Surrogate-model predictions

ML-DFT-HSE06 run on 4H-CSi, In_C–V_Si pair (remark: shallow levels aren't counted) finished: transition level above valence band (-1/-2) = 2.45 eV
ML-estimated DFT-HSE06 run on m-HfO2, Br_O–Be_i pair (remark: shallow levels aren't counted) finished: transition level above valence band (+5/+3) = 0.38 eV